Neural-network predictions for real and hypothetical materials

(110) P₂₄H₂₀BLi surface [I-42m, no. 121], from the bulk band edges / ML-HSE / VBM depth below vacuum: 6.07 eV
Sr2InTaO6 [C2/m], (31-1) surface, from the bulk band edges / ML-r²SCAN / VBM depth below vacuum: 6.81 eV
(11-1) Zr₂PdS₄ surface [Cm, no. 8], from the bulk band edges / ML-HSE / VBM depth below vacuum: 5.67 eV
(101) Bi₄Ba₈OF₂ surface [I4/mmm, no. 139], from the bulk band edges / ML-r²SCAN+rVV10 / VBM depth below vacuum: 2.38 eV
(011) BaMnC₂O₆ surface [P2₁/c, no. 14], from the bulk band edges / ML-HSE / VBM depth below vacuum: 5.91 eV
(10-10) SnCsAs surface [P6₃mc, no. 186], from the bulk band edges / ML-r²SCAN / VBM depth below vacuum: 2.38 eV
(10-2) Ni₂B₂O₅ surface [P-1, no. 2], from the bulk band edges / ML-r²SCAN+U / VBM depth below vacuum: 6.51 eV
BaLa4O7 [C2/c], (111) surface, from the bulk band edges / ML-HSE / VBM depth below vacuum: 5.34 eV